Machine-learning estimates, not calculations

ML-predicted HSE06 gives the first-neighbour pair formed by B at a site normally held by Si and an interstitial N atom in α-quartz SiO2 a pair binding energy at total charge 0 of 2.75 eV.
surrogate HSE06 predicts that a complex of nickel on the silicon site and a Si_i interstitial in silicon has a pair binding energy at total charge +1 of 2.47 eV.